{"formula": "GeSb4S7", "sg": "No. 11", "xc": "ML-r2SCAN+rVV10", "remark": "without LO-TO splitting", "highest zone-center phonon frequency [cm-1]": 343}